A fitted model's guesses for real and hypothetical materials.

crystal; space group; theory; predicted bandgap [eV]
Cd2Pb2As3P; C2; ML-r²SCAN; 0.00